ML estimates for known or invented materials (not calculations)

amorphous Se₄₂Ge₃₀Si₁₆Ga₁₂ by ML-r²SCAN+D3 (remark: a learned potential made the glass) -> ΔE_f -0.18 eV per atom
amorphous Te₇₇As₁₇S₆ by ML-r²SCAN+D3 (remark: a learned potential made the glass) -> ΔE_f 0.12 eV per atom